ML estimates for known or invented materials (not calculations)

Calculations on BiMg3Al5Te9 (Pm, monoclinic) with ML-r2SCAN+rVV10 yield a ΔEf of -0.62 eV/atom. Calculations on the (310) surface of PbZrO3 (I4/m) with ML-r2SCAN+rVV10 yield a surface energy σ of 0.62 J/m². With ML-DFT (r2SCAN), we obtain for SrCuF6 (Pc, monoclinic) an average electron effective mass of 7.8 m₀. With ML-r2SCAN+rVV10, we obtain for Pm-3m SrZrO3(100)/Imma SiB3(110) (remark: this method failed a lab check) a separation work of 2.00 J/m². Calculations on a (130) slab of Cs2PdBi2 (Cmcm, orthorhombic) with ML-DFT (r2SCAN) yield a surface energy σ of 0.18 J/m². With ML-DFT (r2SCAN), we obtain for a (11-21) slab of Hf8Cu23Ru5 (P-62m, hexagonal) a surface energy σ of 2.04 J/m². With ML-DFT (r2SCAN), we obtain for a (100) slab of K3Pb2PaTe6 (C2/m, monoclinic) an E_vac − E_VBM of 4.45 eV. With ML-DFT (r2SCAN), we obtain for largely disordered RhSr deposited on amorphous ZrO2 (remark: a learned potential made the glass; this method failed a lab check) a Φm,eff of 3.53 eV. Calculations on In0.625Ga0.375As0.9375P0.0625/AlAs on GaAs(001) with ML-HSE06 + SOC (remark: this method failed a lab check) yield a valence band offset (In0.625Ga0.375As0.9375P0.0625 relative to AlAs) of 0.76 eV. Calculations on amorphous Y55Si45 oxynitride with 9% N with ML-DFT (r2SCAN) (remark: a learned potential made the glass) yield an energy of formation (E_form) of -3.24 eV/atom. Calculations on a (001) slab of Ti5Zn7 (C2/m, monoclinic) with an ML model of the study of adsorption in HSE06 (starting from r2SCAN's structures) yield an adsorption energy E_ads of H at the HSE06 level of -0.42 eV. Calculations on the Dy_La defect in La2O3 (P-3m1, trigonal) (in the growth limit that most favours this defect) with ML-r2SCAN with HSE06 band edges (remark: further charges may be stable) yield a defect formation enthalpy with the Fermi energy at midgap of 0.40 eV.